Machine-learning estimates, not calculations

Q: What does estimated r2SCAN+rVV10 give for a film of Pt₃Si(101̄) on ZnAl₂O₄(110) (remark: this method failed a lab check: work of separation)?
A: The work of separation W_sep is 1.51 J m-2.

Task: estimate the estimated r2SCAN+rVV10 result for a film of VB(010) on In(001).
Answer: work of separation W_sep 3 J m-2

Task: estimate the estimated r2SCAN+rVV10 result for Pm-3m ScRh3(100) on Fm-3m LiF(100) (remark: this method failed a lab check: work of separation).
Answer: work of separation W_sep 0.85 J m-2

Q: What does estimated r2SCAN+rVV10 give for a film of PrH₂(110) on InPO₄(001) (remark: this method failed a lab check: work of separation)?
A: The work of separation W_sep is 2 J m-2.

Q: What does estimated r2SCAN+rVV10 give for a film of Ir₂Si(010) on LiTl(100)?
A: The work of separation W_sep is 2.28 J m-2.

Task: estimate the estimated r2SCAN+rVV10 result for Cmcm YSi(001) on Pm-3m CoAl(100).
Answer: work of separation W_sep 4.16 J m-2

Q: What does estimated r2SCAN+rVV10 give for a film of Ta₆S(101̄) on c-BN(110) (remark: this method failed a lab check: work of separation)?
A: The work of separation W_sep is 2.13 J m-2.

Task: estimate the estimated r2SCAN+rVV10 result for a film of MgPd(110) on ScPt(111).
Answer: work of separation W_sep 2.53 J m-2

Task: estimate the estimated r2SCAN+rVV10 result for a film of hexagonal CdS(0001)A on Rb₂HgO₂(101).
Answer: work of separation W_sep 0.65 J m-2

Q: What does estimated r2SCAN+rVV10 give for R-3m RbLuO2(0001) on Ibam SiSe2(100)?
A: The work of separation W_sep is 0.18 J m-2.

Task: estimate the estimated r2SCAN+rVV10 result for a film of YMg(100) on TaB₂(101̄2).
Answer: work of separation W_sep 3.45 J m-2

Q: What does estimated r2SCAN+rVV10 give for a film of SrF₂(110) on NaBr(110)?
A: The work of separation W_sep is 0.64 J m-2.

Q: What does estimated r2SCAN+rVV10 give for a film of Fe(110) on Ta₃N₅(110) (pseudobrookite structure) (remark: this method failed its lab check)?
A: The work of separation W_sep is 2.35 J m-2.

Q: What does estimated r2SCAN+rVV10 give for I4/m Ti4O5(101) on P-3m1 ZrTe2(0001)?
A: The work of separation W_sep is 1.63 J m-2.

Q: What does estimated r2SCAN+rVV10 give for I4/mmm Pa(110) on I4/mmm WSi2(001)?
A: The work of separation W_sep is 3.77 J m-2.

Q: What does estimated r2SCAN+rVV10 give for a film of Hf₃Te₂(001) on Ca(100)?
A: The work of separation W_sep is 1 J m-2.

Q: What does estimated r2SCAN+rVV10 give for Fm-3m Au(110) on Pnnm OsP2(010) (remark: this method failed a lab check: work of separation)?
A: The work of separation W_sep is 2.14 J m-2.

Task: estimate the estimated r2SCAN+rVV10 result for I4/mmm Th2N2Te(101) on P4mm PbTiO3(100).
Answer: work of separation W_sep 2.01 J m-2

Task: estimate the estimated r2SCAN+rVV10 result for a film of Sc₂O₂S(0001) on LaSeF(0001).
Answer: work of separation W_sep 0.84 J m-2

Q: What does estimated r2SCAN+rVV10 give for a film of Zr(0001) on CaMg₂As₂(0001) (remark: this method failed a lab check: work of separation)?
A: The work of separation W_sep is 1.5 J m-2.

Task: estimate the estimated r2SCAN+rVV10 result for Pna21 CdP2(100) on P-43m Cu3VS4(110).
Answer: work of separation W_sep 0.88 J m-2

Task: estimate the estimated r2SCAN+rVV10 result for a film of Pt₃Sn(111) on Pd₂Si(112̄1) (Fe2P structure) (remark: this method has passed no lab check, and failed one on pairs that react).
Answer: work of separation W_sep 3.02 J m-2

Q: What does estimated r2SCAN+rVV10 give for a film of MgPdF₆(011̄2) on TiO₂(110) (P4₂/mnm)?
A: The work of separation W_sep is 0.35 J m-2.

Task: estimate the estimated r2SCAN+rVV10 result for a film of CsBr(110) on SrF₂(110).
Answer: work of separation W_sep 0.67 J m-2